Properties predicted by machine learning for real and hypothetical materials.

| Crystal | Space group | Case | Functional | Migration energy barrier [eV] |
|---|---|---|---|---|
| CuGaHfS4 | P4122 | Cu migration by the interstitial mechanism, charge: 1, path: the easiest | ML-HSE06 on a learned potential's paths | 0.2 |
| rubidium trisulfide (Rb$_{2}$S$_{3}$) | Cmc2$_{1}$ | migration of the rubidium interstitial, ion charge: 1, path: the easiest | ML-r2SCAN+rVV10 on a learned potential's paths | 0.2 |
| strontium pyrotantalate (Sr$_{2}$Ta$_{2}$O$_{7}$) | Fd$\bar{3}$m | migration of the strontium interstitial, ion charge: 2, path: the easiest | ML-r2SCAN on a learned potential's paths | 1.4 |
| Sc$_{4}$Sb$_{3}$As | P$\bar{4}$3m | migration of the scandium interstitial, path: the easiest | ML-r2SCAN+rVV10 on a learned potential's paths | 1.1 |
| Fe2CrAl | I4mm | Fe migration by the interstitial mechanism, path: the easiest | ML-r2SCAN on a learned potential's paths | 0.4 |
| Zn$_{8}$MoTe$_{7}$O$_{32}$ | C2 | tellurium diffusion via vacancies, ion charge: 2, path: the easiest | ML-HSE06 on a learned potential's paths | 2.3 |
| iridium palladium germanide (IrPdGe) | P4/nmm | iridium diffusion via vacancies, path: the easiest | ML-r2SCAN on a learned potential's paths | 2.3 |
| Sc$_{6}$Ni$_{3}$GeTe$_{4}$P$_{4}$ | P1 | scandium diffusion via vacancies, path: the easiest | ML-r2SCAN+rVV10 on a learned potential's paths | 1.7 |
| K2MgGeSe4 | I-42m | K migration by the interstitial mechanism, charge: 1, path: the easiest | ML-r2SCAN on a learned potential's paths | 0.2 |
| calcium rhodium boride (CaRh$_{2}$B$_{2}$) | Fddd | migration of the boron interstitial, path: the easiest | ML-r2SCAN on a learned potential's paths | 1.3 |
| S$_{3}$Ge | P$\bar{4}$m2 | migration of the sulfur interstitial, path: the easiest | ML-r2SCAN on a learned potential's paths | 0.6 |
| Sr$_{2}$IrSi$_{3}$In$_{4}$ | P$\bar{4}$m2 | strontium diffusion via vacancies, path: the easiest | ML-r2SCAN on a learned potential's paths | 2.1 |
| BiGaWO6 | No. 163 | oxygen diffusion via vacancies, ion charge: -2, path: the easiest | ML-r2SCAN on a learned potential's paths | 1.2 |
| lithium tantalum sulfide (Li$_{3}$TaS$_{4}$) | I$\bar{4}$3m | migration of the lithium interstitial, ion charge: 1, path: the easiest | ML-r2SCAN+rVV10 on a learned potential's paths | 0.3 |
| C49 zirconium disilicide | - | migration of the silicon interstitial, path: the easiest | ML-r2SCAN on a learned potential's paths | 0.8 |
| Sr$_{2}$Li$_{2}$LuBiO$_{7}$ | R3 | bismuth diffusion via vacancies, ion charge: 2, path: the easiest | ML-r2SCAN on a learned potential's paths | 2.4 |